Source of all values: a machine-learned model estimating the named method's output, not calculations or measurements. Some random noise has been added.

The value we adopt for the ML-estimated HSE06 complex binding energy (neutral defects, > 0 is attractive) of a B-on-Ge substitution paired with vanadium in an interstitial position in zincblende SiGe (ordered alloy phase) is 1.3 eV.
ML-estimated HSE06 puts the pairing energy for neutral pair from neutral constituents (positive if bound) for F on Si's site next to interstitial Au in diamond cubic Si (Fd-3m) at about 3.49 eV.
ML-estimated HSE06 predicts the pairing energy (isolated defects minus complex) for neutral pair from neutral constituents for a nearest-neighbor Be_Ge–Ni_Si pair in zinc blende SiGe (ordered arrangement of the alloy atoms) to be 0.2 eV.
ML-estimated HSE06 puts the attachment energy (one extra neutral interstitial joining a neutral cluster, positive if bound) for interstitial C held at a monovacancy with two Si substituted in its first shell in diamond-cubic Ge (Fd-3m) at 5.2 eV.
For the defect in diamond-cubic germanium (Fd-3m) made by adding Ag at an interstitial site to a single P2V defect, the ML-estimated HSE06 interstitial binding energy (relative to the existing neutral cluster and a distant neutral interstitial, positive if bound) is 3.79 eV.
We consider interstitial Al trapped by the vacancy-centred Si4V cluster in diamond-cubic Ge (Fd-3m) (remark: all defects neutral), for which the ML-estimated HSE06 binding energy of the added interstitial is about 5.75 eV.
